Throughout this document, values are a machine-learned model's estimates of what the named functional would produce, not calculations or measurements. Some random noise has been added.

For a single Be atom replacing Si at the interface that SiGe(110) forms with Ir (remark: an idealized interface), the segregation energy (negative when the best interface site is more stable than a site inside the semiconductor) at the ML-r2SCAN level of theory is -1.49 eV.
Using ML-HSE06, we find that the pairwise binding energy for As at a site normally held by Si paired with Sb at a site normally held by C at nearest-neighbour distance in SiC (F-43m) (remark: all defects neutral) is 1.2 eV.
For the In(101)/β-YF3-type YF3(111) interface after the addition of Si at 1.23 monolayer coverage (remark: not checked against measurements), ML-r2SCAN gives the work of separation (relaxed separated slabs minus the joined interface, per unit area, with the impurity on its preferred side) as 0.45 J/m2.
With exchange and correlation described by ML-r2SCAN, the relaxed work of adhesion for Cu(111) bonded to HfO2(-111) (baddeleyite structure) with 1.1e15 F atoms per square centimetre in between (remark: not checked against measurements) is about 1.0 J/m².
Applied to Fe(110)/MnP-type NiGe(011) with S at 0.11 monolayer coverage between film and substrate (remark: this method has passed no lab check, and failed one on pairs that react), ML-r2SCAN+rVV10 gives the impurity-modified work of separation as about 2.42 J/m².
Result for W(110) deposited over O at 3/4 monolayer coverage on TiN(110) (rock salt structure) (remark: not checked against measurements), ML-r2SCAN level, interfacial work of separation: 1.9 J/m².
In the case of one Si atom in place of a host Ge atom at an interface site in the Mg (hcp)/Ge(001) stack (remark: an idealized interface), the energy of segregation (dopant at the optimal interface site minus dopant in the semiconductor) from ML-r2SCAN is 0.4 eV.
